crystal & space group & functional & density [g/cm³] \\
\hline
Rh$_{2}$SnGa & Pmmn & ML-DFT-r2SCAN & 10 \\
Mn$_{2}$NiRh$_{4}$ & C2/m & ML-DFT-r2SCAN & 10 \\